Surrogate-model predictions for real and hypothetical materials:

Compound, Symmetry, Functional, Largest intraband plasma frequency [eV]
Ag2PdH2, No. 139, ML-r²SCAN, 5.83